Surrogate-model predictions

According to ML-r2SCAN+rVV10, Imma BaAg2(011) on Pm-3m ThRh3(110) has an ideal work of separation of 2.41 J m⁻². At the ML-r2SCAN+rVV10 level, P63/mcm Ta5N6(0001) on Fm-3m Co(111) shows an ideal work of separation of 2.98 J m⁻². At the ML-r2SCAN+rVV10 level, the LiPb(01-12)/Tc(10-10) interface shows an ideal work of separation of 2.28 J m⁻². At the ML-r2SCAN+rVV10 level, Imm2 Cu2SnTe3(010) on I4/m Ba2CaWO6(112) (remark: this method failed a lab check: work of separation) shows an ideal work of separation of 0.67 J m⁻². According to ML-r2SCAN+rVV10, the Co2MnSn(111)/Mg2Sn(111) interface (remark: this method failed a lab check: work of separation) has an ideal work of separation of 2.35 J m⁻². According to ML-r2SCAN+rVV10, P63mc GaN(10-10) on Ibam Ba2ZnAs2(110) has an ideal work of separation of 0.89 J m⁻². At the ML-r2SCAN+rVV10 level, Fm-3m Al(110) on Pnma LaAsTe(101) (remark: this method failed a lab check: work of separation) shows an ideal work of separation of 0.77 J m⁻². At the ML-r2SCAN+rVV10 level, the LaScO3(010)–TiAl(101) interface (remark: this method failed a lab check: a work of adhesion's change between two substrates) shows an ideal work of separation of 1.76 J m⁻². At the ML-r2SCAN+rVV10 level, the ScSb(100)/NiAl(111) interface shows an ideal work of separation of 2.09 J m⁻². At the ML-r2SCAN+rVV10 level, the Ti2GaN(0001)/PaAs(100) interface shows an ideal work of separation of 3.21 J m⁻². At the ML-r2SCAN+rVV10 level, the Ti5Si3(10-10)/Cu3TaS4(100) interface (remark: this method failed a lab check: work of separation) shows an ideal work of separation of 2.43 J m⁻². At the ML-r2SCAN+rVV10 level, the PtSi(100)/InSe(0001) [P-6m2] interface (remark: this method failed a lab check: work of separation) shows an ideal work of separation of 0.4 J m⁻².